ML-DFT (r2SCAN) gives Sr2Ni4AgSbPd2 (Cm) an interband part of Im ε(ω) at a photon energy of 3 eV of 9.2.